Approximate values: calculated results with some random noise added.

Question: For Tm₂O₂S(0001) on GaP(111)B (remark: 4f levels left out), what is the VBM of the film relative to the substrate in approximate r2SCAN+rVV10 with HSE06 band edges? Answer: about -0.75 eV.
Using approximate hybrid DFT (HSE06), we find that the (−/2−) CTL below the CBM for a vacant O site in cubic scandia (remark: at or just beyond a band edge in HSE06) is about -0.18 eV.
With the approximate DFT (r2SCAN) functional, the grain boundary segregation energy for the lowest-energy site for Ba-doped Ag at 750 K works out to about -1.56 eV.
Approximate r2SCAN with HSE06 band edges p-type SBH for the interface between MoIr₃ and 6H-SiC(0001) (remark: this method failed its lab check): about 1.12 eV.
As for Sn incorporated on Ge or Si sites at the boundary between the Si₀.₇₅Ge₀.₂₅ layer and the underlying Si(001) (1.69·10¹⁴ at./cm²) (remark: the alloy is an ordered stand-in), the segregation energy from bulk Si with approximate DFT (r2SCAN) comes out at about 0.00 eV.
With exchange and correlation described by approximate r2SCAN with HSE06 band edges, the p-type SBH for the interface between ScNiGa₂ and InP(110) (remark: this method failed its lab check) is about 1.14 eV.
Density functional theory with approximate r2SCAN+rVV10 with HSE06 band edges puts the CBM of the film relative to the substrate for CaO(100) on OsAl₂(001) at 0.09 eV.
Applied to Sb on Si's site next to interstitial F in diamond cubic Si (Fd-3m), approximate hybrid DFT (HSE06) gives the (2+/0) CTL above the VBM as about -0.2 eV.
For a system consisting of a vacant Hf site complexed with Si on the Hf site in hafnon (hafnium silicate) (remark: the host may rearrange around Si_Hf–v_Hf(+1); the host may rearrange around v_Hf(+1)), the approximate DFT (r2SCAN) pairing energy (Si(Hf) (q = 0) + Va(Hf) (q = +1) ⇌ (Si(Hf)–Va(Hf)) (q = +1), > 0 is attractive) is about 2.16 eV.
At the approximate hybrid DFT (HSE06) level, the (+/0) CTL above the VBM for Be replacing B complexed with Be replacing B in hexagonal boron nitride is 0.00 eV.
Modelling Nb₂O₅(100) on top of RbDyS₂(101̄4) with approximate r2SCAN+rVV10, one finds that the work of separation is about 1.08 J m-2.
Evaluating the impurity segregation energy (interface minus bulk AlAs) for N substituting for As at the AlAs/GaAs(001) heterointerface (1.56·10¹⁴ at./cm²) with approximate hybrid DFT (HSE06) gives about 0.04 eV.
